Estimated by a model fitted to DFT

According to surrogate r2SCAN+rVV10, Sc(0001) on Sc2Si2O7(110) (thortveitite structure) (remark: this method failed a lab check: a work of adhesion's change between two substrates) has a work of separation of 1.59 J/m².
At the surrogate r2SCAN+rVV10 level, Im-3m Li(111) on Cmcm Sr3Sn2O7(100) (remark: this method failed a lab check: work of separation) shows a work of separation of 1.14 J/m².
According to surrogate r2SCAN+rVV10, P63mc CdS(11-20) on Fm-3m RbBr(100) has a work of separation of 0.38 J/m².
At the surrogate r2SCAN+rVV10 level, I4/mmm MoSi2(001) on I41/amd Zr9S2(001) shows a work of separation of 4.21 J/m².
According to surrogate r2SCAN+rVV10, the cubic ScPt₃(100)/tetragonal CdSnP₂(100) interface (remark: this method failed a lab check: work of separation) has a work of separation of 2.86 J/m².
According to surrogate r2SCAN+rVV10, Tl(0001) on Al-ended Ti2AlC(0001) (211 MAX structure) (remark: this method has passed no lab check, and failed one on pairs that react) has a work of separation of 1.14 J/m².
According to surrogate r2SCAN+rVV10, the cubic NdZn(111)/tetragonal V₅Si₃(101) interface has a work of separation of 3.16 J/m².
At the surrogate r2SCAN+rVV10 level, the Co(0001)–Ti-terminated TiB₂(0001) interface (remark: this method has passed no lab check, and failed one on pairs that react) shows a work of separation of 5.27 J/m².
According to surrogate r2SCAN+rVV10, I4/mcm Hf2Si(001) on I4/mcm RbN3(001) (remark: this method failed a lab check: work of separation) has a work of separation of 3.45 J/m².
According to surrogate r2SCAN+rVV10, the orthorhombic Cu₃Sn(001)/hexagonal Tb(0001) interface has a work of separation of 2.86 J/m².
According to surrogate r2SCAN+rVV10, the Al₃Sc(111)–Ta₂O₅(100) interface (remark: this method failed a lab check: a work of adhesion's change between two substrates) has a work of separation of 1.32 J/m².
According to surrogate r2SCAN+rVV10, P-3m1 CaI2(0001) on F-43m InAs(111)A has a work of separation of 0.2 J/m².